Cr1 Ga1 Mn1 V1 (space group F-43m) | ML-DFT (r2SCAN) | volume dependence of the magnetic moment, ∂ln m/∂ln V: 1.33
Na3Gd(PO4)2 (space group P-421m) | ML-DFT (r2SCAN) | volume dependence of the magnetic moment, ∂ln m/∂ln V: 0.01
Al1 Gd2 Rh2 (space group Immm) | ML-DFT (r2SCAN) | volume dependence of the magnetic moment, ∂ln m/∂ln V: 0.08
Fe2 O9 W2 (space group Cmc21) | ML-r²SCAN+U | volume dependence of the magnetic moment, ∂ln m/∂ln V: 0.10
Fe3 Mg1 (space group Fm-3m) | ML-DFT (r2SCAN) | volume dependence of the magnetic moment, ∂ln m/∂ln V: 0.59
Cd2 Co1 (space group Pnma) | ML-DFT (r2SCAN) | volume dependence of the magnetic moment, ∂ln m/∂ln V: 0.75
Fe2 Pt1 Te6 (space group P-31m) | ML-r²SCAN+rVV10 | volume dependence of the magnetic moment, ∂ln m/∂ln V: 0.99
Co1 Fe2 Hf1 W2 Zn10 (space group P1) | ML-DFT (r2SCAN) | volume dependence of the magnetic moment, ∂ln m/∂ln V: 1.34